Estimated by a model fitted to DFT

## scheelite CaWO4(001) on cubic Cs2PbCl6(100)
estimated r2SCAN+rVV10 results
work of separation (WoS): 0.2 J/m²

## monoclinic ZrTe3(001) on tetragonal Th2N2Te(103)
estimated r2SCAN+rVV10 results
remark: this method failed a lab check: work of separation
work of separation (WoS): 0.6 J/m²

## tetragonal TiGa3(112) on rutile CoF2(110)
estimated r2SCAN+rVV10 results
remark: this method failed a lab check: work of separation
work of separation (WoS): 1 J/m²

## L12 HfIr3(100) on hexagonal Zr5Al3C(10-10)
estimated r2SCAN+rVV10 results
work of separation (WoS): 5.9 J/m²

## perovskite KTaO3(110) on cubic ZnS(110)
estimated r2SCAN+rVV10 results
work of separation (WoS): 0.9 J/m²

## cubic MgAu(110) on tetragonal PdHg(101)
estimated r2SCAN+rVV10 results
work of separation (WoS): 2 J/m²

## film of Rh(001) on RuB2(110)
estimated r2SCAN+rVV10 results
remark: this method has passed no lab check, and failed one on pairs that react
interfacial cleavage energy: 5 J/m²

## bcc Mo(110) on hexagonal LaSeF(10-10)
estimated r2SCAN+rVV10 results
remark: this method failed a lab check: work of separation
work of separation (WoS): 0.6 J/m²

## hexagonal Ti2GaC(0001) on cubic Cs2TeBr6(100)
estimated r2SCAN+rVV10 results
remark: this method failed a lab check: work of separation
work of separation (WoS): 0.7 J/m²

## cubic CoSi2(110) on anti-ThCr2Si2-type Gd2BiO2(103)
estimated r2SCAN+rVV10 results
work of separation (WoS): 1.6 J/m²

## film of V(110) on CaO(110)
estimated r2SCAN+rVV10 results
remark: this method failed a lab check: a work of adhesion's change between two substrates
interfacial cleavage energy: 2.3 J/m²

## F-43m BP(100) on Fm-3m PbSe(100)
estimated r2SCAN+rVV10 results
work of separation (WoS): 1.9 J/m²